Properties predicted by machine learning for real and hypothetical materials (not simulated directly):

Compound  Space group  Method  Product of resistivity and electron mean free path along the most favourable axis [×10⁻¹⁶ Ω m²]
Sc3RuPd2Zn3  P-62m  ML-DFT (r2SCAN)  14